Task: estimate the ML-r²SCAN+rVV10 with HSE06 band edges result for Sr3SnO(111) on a Si(111) substrate (remark: this method failed a lab check).
Answer: φBn 0.49 eV

Q: What does ML-DFT-r2SCAN give for tetragonal LaYS3 (I41) (temperature: 300)?
A: The r2SCAN-BTE orientationally averaged lattice thermal conductivity at room temperature in the isotopically pure limit is 1.80 W/m-K.

Q: What does ML-r²SCAN+rVV10 with HSE06 band edges give for monolayer BiOBr on Ta(110) (remark: this method failed a lab check)?
A: The φBn is -0.63 eV.

Q: What does ML-DFT-r2SCAN give for the (100) surface of SiB4O8 (Pba2)?
A: The valence band maximum below the vacuum level is 8.72 eV.

Task: estimate the ML-r²SCAN+rVV10 result for FrRb6Br7Cl4 (Immm).
Answer: electron effective mass m* 3.1 m₀

Task: estimate the ML-DFT-r2SCAN result for orthorhombic Sr3Au4Ga4 (Immm).
Answer: predicted energy band gap 0.00 eV

Q: What does ML-DFT-r2SCAN give for ZrNb3O (P4/nmm)?
A: The G is 53 GPa.

Task: estimate the ML-DFT-r2SCAN result for orthorhombic Ac5In3Ge2Se5S5 (Pnma) (temperature: 300).
Answer: r2SCAN-BTE orientationally averaged lattice thermal conductivity at room temperature in the isotopically pure limit 1.03 W/m-K

Q: What does an ML model of a learned potential give for a-Si–As–Se (15 at.% Si, 14 at.% As and 71 at.% Se)?
A: The mass density is 3.65 g/cm³.

Task: estimate the ML-r²SCAN+rVV10 result for a-Si-W-O-N (cation ratio Si:W = 91:9, N/(N+O) = 0.41) (remark: a learned potential made the glass).
Answer: Young modulus 135 GPa

Task: estimate the ML-DFT-HSE06 result for BaAgP (P63/mmc).
Answer: formation energy from the elements -0.86 eV per atom

Task: estimate the ML-r²SCAN+rVV10 result for a-In–Sb–Te–Se (23 at.% In, 25 at.% Sb, 14 at.% Te and 38 at.% Se) (remark: a learned potential made the glass).
Answer: Young modulus 27.4 GPa

Task: estimate the ML-DFT-HSE06 result for trigonal RbLi5Nb6O12 (P-3).
Answer: predicted energy band gap 1.67 eV

Task: estimate the ML-r²SCAN+U result for a (210)-oriented surface of orthorhombic Mn2SnSiO6 (Pna21).
Answer: E_surf 1.06 J/m2

Q: What does ML-DFT-r2SCAN give for orthorhombic MgZr5Ir6 (Immm)?
A: The ωp is 4.40 eV.

Task: estimate the ML-r²SCAN+rVV10 with HSE06 band edges result for Cu(001) on YF3(010) (β-YF3 structure).
Answer: φBn 3.67 eV

Task: estimate the ML-PBE0 result for monoclinic AcHfNbO6 (P21/c).
Answer: ion-clamped dielectric constant 4.00

Q: What does ML-r²SCAN+rVV10 give for double-layer Mg2NiO2Br2 (remark: this method failed a lab check)?
A: The interlayer separation energy is 0.260 J/m2.

Task: estimate the ML-r²SCAN with HSE06 band edges result for La2Ni3/c-BN(001) (remark: this method failed a lab check).
Answer: φBn 3.69 eV

Q: What does ML-DFT-r2SCAN give for rhombohedral TmMg2ScNi2Sb2O12 (R3)?
A: The electron effective mass m* is 0.45 m₀.

Task: estimate the ML-DFT-r2SCAN result for monoclinic Mn3Mg2Ag5 (P2/m).
Answer: predicted energy band gap 0.00 eV

Task: estimate the ML model of a dielectric-dependent hybrid+SOC result for an AgNbO3/Na0.5Ag0.5Ta0.75Nb0.25O3 heterostructure (substrate: BiAl0.25Sc0.75O3(001)) (remark: this method failed a lab check).
Answer: ΔEc (Na0.5Ag0.5Ta0.75Nb0.25O3 relative to AgNbO3) 0.58 eV

Task: estimate the ML-DFT-r2SCAN result for a neutral boron vacancy (V_{B}) in monoclinic K3CdB5O10 (P21/c) (B-rich regime).
Answer: formation energy E_f 8.39 eV

Task: estimate the ML-r²SCAN+rVV10 result for orthorhombic CaZnNI (Pbca).
Answer: predicted energy band gap 2.90 eV

Q: What does ML-DFT-r2SCAN give for a neutral silver vacancy (V_{Ag}) in tetragonal NiAg5Al2 (P4/mmm) (Ag-rich regime)?
A: The formation energy E_f is 0.52 eV.

Q: What does ML-DD-RSH-CAM give for Ag on Hg's site in Hg3ZnS4 (P-43m) (remark: further charges may be stable)?
A: The E(1+/0) - E_VBM is 0.25 eV.

Task: estimate the ML-r²SCAN with hybrid band edges result for a Dy0.9Si0.1O1.55/3C-SiC gate stack (remark: a learned potential made the glass; this method failed a lab check; 4f levels left out).
Answer: CBO (Dy0.9Si0.1O1.55 relative to 3C-SiC) 2.89 eV

Task: estimate the ML-r²SCAN+rVV10 with HSE06 band edges result for the Pt(001)/KTaO3(110) (cubic perovskite type) interface.
Answer: φBn 0.33 eV

Task: estimate the ML-DFT-r2SCAN result for trigonal Y6Al3V3N7 (P-3m1).
Answer: formation energy from the elements -1.38 eV per atom

Q: What does ML-r²SCANh give for trigonal GeSi2N4 (P-3) (remark: without LO-TO splitting)?
A: The highest Γ-point phonon frequency is 1070 cm⁻¹.

Q: What does ML-RPBE give for a (001)-oriented surface of monoclinic InGa2AlO6 (Cm)?
A: The ΔE_C (RPBE) is 4.64 eV.

Task: estimate the ML-DFT-r2SCAN result for orthorhombic Zr3Al6BiPt3Au4 (Cmc21).
Answer: ωp 2.60 eV